Rough figures, taken from calculations and perturbed at random

approximate HSE06 gives Mg substituting for Hf in the first coordination shell of a single F interstitial in monoclinic HfO2 (remark: Mg_Hf–F_i(-1) can rearrange into a lower defect; Mg_Hf–F_i can rearrange into a lower defect; F_i can rearrange into a lower defect) a charge-conserving binding energy for Mg_Hf(0) + F_i(-1) → Mg_Hf–F_i(-1) of 1.49 eV. approximate HSE06 gives the 0 state of Ni_int in α-Al2O3 a long-range migration barrier (in all three dimensions) of 1.54 eV.